Note: every value here is a machine-learned estimate of the named method's result; none was calculated or measured. Some random noise has been added.

The predicted relaxed work of separation for Mo(110) on CaO(110) with fluorine at 6.2 atoms per nm² between them (remark: not checked against measurements), using ML-r²SCAN, is 1.2 J/m^2.
When Pb(111) on MgF₂(110) with 1.07 ML of hydrogen between them (remark: this method failed a lab check: a work of adhesion's change between two substrates) is treated with ML-r2SCAN+rVV10, the interfacial work of separation (both surfaces relaxed, impurity retained by the one that binds it more strongly) is about 0.3 J/m^2.
Evaluating the relaxed interfacial work of separation for the Cu(111)-on-Nb-terminated NbB₂(0001) interface carrying 12.0 atoms/nm² of chlorine (remark: this method has passed no lab check, and failed one on pairs that react) with ML-r2SCAN+rVV10 gives 0.5 J/m^2.
Note on Ag(111)/Ru-terminated RuSi(111) with hydrogen at 5.1 atoms per nm² between film and substrate (remark: this method has passed no lab check, and failed one on pairs that react): relaxed separation work with ML-r2SCAN+rVV10 is 2.2 J/m^2.
In the ML-r2SCAN+rVV10 description of the Co(0001)/corundum-type In₂O₃(112̄0) interface after the addition of aluminum at 0.18 monolayer coverage (remark: this method failed a lab check: a work of adhesion's change between two substrates), the work of separation (relaxed separated slabs minus the joined interface, per unit area, with the impurity on its preferred side) is about 1.7 J/m^2.
The table lists the ML-r²SCAN interfacial work of separation (both surfaces relaxed, impurity retained by the one that binds it more strongly) for Ti(0001) bonded to WC-terminated W₂C(110) with hydrogen at a coverage of 1.00 ML in between (remark: not checked against measurements) as about 3.9 J/m^2.
Within the ML-r2SCAN+rVV10 approximation, the interfacial work of separation (both surfaces relaxed, impurity retained by the one that binds it more strongly) for AgMg(110) on ScB₂(101̄1) with an amount of chromium equivalent to 1/3 ML where the two meet (remark: this method has passed no lab check, and failed one on pairs that react) takes the value 2.32 J/m^2.
With exchange and correlation described by ML-r²SCAN, the relaxed work of separation for Bi(0001) on PtSi(111) with chlorine at 12.0 atoms per nm² where the two meet (remark: not checked against measurements) is 1.1 J/m^2.
The value we adopt for the ML-r²SCAN work of adhesion (energy per area to part the interface into relaxed surfaces, leaving the impurity where the energy is lower) of the interface between NiAl(110) and MgF₂(110) containing hydrogen at a dose of 5.1e14 cm^-2 (remark: not checked against measurements) is 0.26 J/m^2.
Result for the Co(0001)-on-Li₃PO₄(110) interface carrying 7.8 atoms/nm² of sulfur (remark: not checked against measurements), ML-r²SCAN level, interfacial work of separation: about 0.0 J/m^2.
ML-r²SCAN | the Ni(111)/Ti-terminated Ti₃AlC₂(0001) stack with oxygen at a dose of 1.5e14 cm^-2 between the layers (remark: not checked against measurements) | relaxed work of separation (cost per unit area of detaching the film, with the impurity on the more favourable face) | 4.23 J/m^2
Note that the ML-r2SCAN+rVV10 relaxed separation energy per unit area for Al(111) on ε-TaN-type TaN(112̄0) with 4.6 atoms/nm² of phosphorus trapped beneath the film (remark: this method has passed no lab check, and failed one on pairs that react) is about 1.4 J/m^2.
The table lists the ML-r2SCAN+rVV10 relaxed work of separation (cost per unit area of detaching the film, with the impurity on the more favourable face) for Rh(111)/MgO(110) with 0.65 ML of fluorine between film and substrate (remark: this method failed a lab check: a work of adhesion's change between two substrates) as 2.2 J/m^2.
